Predictions of a model fitted to DFT for real and hypothetical materials (not calculations):

[an ML model of a dielectric-dependent hybrid + SOC] β-In0.25Ga1.75O3/β-Al1.25In0.25Ga0.5O3 on β-Al0.5In0.25Ga1.25O3(010) (remark: this method failed a lab check): conduction band discontinuity ΔE_c (positive if higher in the second layer) = 1.0 eV
[an ML model of a dielectric-dependent hybrid + SOC] β-Al0.75Ga1.25O3/β-AlIn0.5Ga0.5O3 on β-Al1.25In0.5Ga0.25O3(−201) (remark: this method failed a lab check): conduction band discontinuity ΔE_c (positive if higher in the second layer) = -0.2 eV
[an ML model of a dielectric-dependent hybrid + SOC] junction between β-Al0.25In0.5Ga1.25O3 and β-Al1.5Ga0.5O3 on a (−201) β-Al0.25In0.25Ga1.5O3 substrate (remark: this method failed a lab check): conduction band discontinuity ΔE_c (positive if higher in the second layer) = 1.1 eV
[an ML model of a dielectric-dependent hybrid + SOC] junction between SrHfO3 and Ca0.5Pb0.5ZrO3 on a (001) YInO3 substrate (remark: this method failed a lab check): conduction band discontinuity ΔE_c (positive if higher in the second layer) = -0.5 eV